Surrogate-model predictions

## monoclinic HfO2 (P21/c), In_Hf-O_i complex
surrogate HSE06 results
remark: shallow levels aren't counted
position of the 0/-1 level above the VBM: 1.29 eV